Estimates for ideal, clean interfaces

Formula, Functional, Remark, Work of separation [J/m²]
tetragonal MnIr(110)/orthorhombic BaZnOS(011) stack, ML-r2SCAN+rVV10, this method failed a lab check: work of separation, 1.57
Pbam Y4C5(100) on Im-3m Ta(110), ML-r2SCAN+rVV10, -, 2.37